Mo<sub>3</sub>Ga(100) on top of Si(100) / ML-r2SCAN+rVV10 (remark: this method failed a lab check) / W<sub>sep</sub>: 3.66 J/m^2
amorphous Ge-Te-S (34 at.% Te and 30 at.% S, balance Ge) / ML-r2SCAN+D3 (remark: a learned potential made the glass) / energy of formation (E<sub>form</sub>): -0.09 eV per atom
amorphous P68B24Hf8 / ML-r2SCAN meta-GGA (remark: a learned potential made the glass; the modulus is about 15% above a fully relaxed glass's) / tensile modulus: 86 GPa
interface of Si<sub>1−x</sub>Ge<sub>x</sub> (x = 0.53125) with Si<sub>1−x</sub>Ge<sub>x</sub> (x = 0.28125), strained to Ge (001) / ML-HSE06+SOC (remark: this method failed a lab check) / valence band step from the second layer to the first layer: 0.12 eV
R-3m CuAlO2(01-12) on Pnma LaInO3(100) / ML-r2SCAN+rVV10 (remark: this method failed a lab check) / W<sub>sep</sub>: 1.41 J/m^2
Sn<sub>3</sub>S<sub>2</sub>Se (10-11) surface in P-3m1, trigonal / ML-r2SCAN+rVV10 / surface energy σ: 0.32 J/m^2
BaPa<sub>4</sub>O<sub>10</sub> in I4/mmm, tetragonal / ML-r2SCAN meta-GGA / formation energy: -3.84 eV per atom
MgZn<sub>2</sub>O<sub>3</sub> (210) surface in Pnma, orthorhombic / ML-r2SCAN meta-GGA / surface energy σ: 1.18 J/m^2
CdMn<sub>2</sub>S<sub>3</sub> in Cc, monoclinic, V<sub>S</sub> / ML-r2SCAN with HSE06 band edges (remark: further charges may be stable) / (0/-) thermodynamic transition level above the valence band edge: 2.81 eV
Ce<sub>6</sub>TaMoN<sub>8</sub> (01-18) surface in R3m, rhombohedral / ML-r2SCAN+rVV10 / surface energy σ: 1.46 J/m^2
Ge4S5 in Cmcm / ML-r2SCAN+D4 / K<sub>0</sub>: 26.3 GPa
interface of PbTiO<sub>3</sub> with CaTiO<sub>3</sub>, strained to LaAlO<sub>3</sub> (001) / an ML model of a dielectric-dependent hybrid+SOC (remark: this method failed a lab check) / valence band step from the second layer to the first layer: 1.38 eV